Values estimated by a neural network for real and hypothetical materials (not simulated directly):

Task: estimate the ML-r2SCAN result for the (301) face of VZn$_{24}$Ru$_3$Pt$_4$ intermetallic (space group P4/mmm).
Answer: surface energy σ 1.37 J/m²

Task: estimate the ML-r2SCAN result for the a-SiO$_2$/a-HfO$_2$ heterostructure with a ternary oxide interlayer of 50 cation% Mo and 50 cation% Pm (remark: a learned potential made the glass; this method failed a lab check; the HfO2 is largely crystalline).
Answer: ΔV$_T$ -0.354 V

Q: What does ML-r²SCAN+rVV10 give for rubidium calcium cadmium antimonide (RbCa$_2$Cd$_2$Sb$_3$) (space group Pmmm)?
A: The effective mass (holes) is 0.37 m_0.

Q: What does ML-HSE06 + spin-orbit coupling give for the Al$_{0.3125}$In$_{0.6875}$P/Ga$_{0.6875}$Al$_{0.3125}$As heterojunction grown on Al$_{0.0625}$Ga$_{0.9375}$As(001) (remark: this method failed a lab check)?
A: The conduction band offset of Al$_{0.3125}$Ga$_{0.6875}$As with respect to In$_{0.6875}$Al$_{0.3125}$P is -0.03 eV.

Task: estimate the ML-r²SCAN on a learned potential's paths result for migration of the B vacancy in terbium osmium boride (TbOs$_2$B$_2$) (space group C222) (path: the easiest).
Answer: migration energy barrier 2.99 eV

Q: What does ML-HSE06 give for Ca5Bi2I4 (space group P2/m)?
A: The predicted band gap E$_g$ is 1.55 eV.

Q: What does ML-r²SCAN+rVV10 give for the (221) face of SbO$_4$ (space group P$\bar{4}$3m)?
A: The surface energy σ is 0.28 J/m².

Q: What does ML-r²SCAN with HSE06 band edges give for a LaTe contact to GaAs(001) (remark: this method failed a lab check)?
A: The n-type Schottky barrier height is 0.60 eV.

Q: What does ML-r²SCAN+rVV10 with HSE06 band edges give for orthorhombic Cu$_2$SnTe$_3$(010)/hexagonal WSe$_2$(0001) (remark: this method failed a lab check)?
A: The n-type Schottky barrier height is 0.88 eV.

Task: estimate the ML-HSE06 result for GaSrYON glass (33.6 at.% Ga, 6.3 at.% Sr, 2.1 at.% Y, 54.6 at.% O and 3.5 at.% N) (remark: a learned potential made the glass).
Answer: predicted bandgap energy with band tails included 3.90 eV

Q: What does ML-r2SCAN give for scandium vanadium carbide (Sc$_2$V$_4$C$_5$) (space group C2/m)?
A: The resistivity ρ at 300 K is 43.3 μΩ-cm.

Task: estimate the ML-HSE06 result for amorphous Si57Al43 oxynitride with 27% N (remark: a learned potential made the glass).
Answer: predicted bandgap energy with band tails included 4.60 eV

Task: estimate the ML-r²SCAN+rVV10 with HSE06 band edges result for the CoAl(110)/BaF$_2$(111) (fluorite structure) interface.
Answer: n-type Schottky barrier height 3.04 eV

Q: What does ML-r2SCAN give for SiYON glass (32.4 at.% Si, 7.1 at.% Y, 30.2 at.% O and 30.2 at.% N) (remark: a learned potential made the glass)?
A: The zero-frequency dielectric constant is 9.0.

Q: What does ML-r²SCAN+rVV10 with HSE06 band edges give for a cubic RbF(100)/cubic HgF$_2$(111) junction?
A: The valence band offset of RbF with respect to HgF$_2$ is -0.18 eV.

Q: What does ML-r2SCAN give for NpCuPO (space group P4/nmm)?
A: The modulus of rigidity (G) is 69 GPa.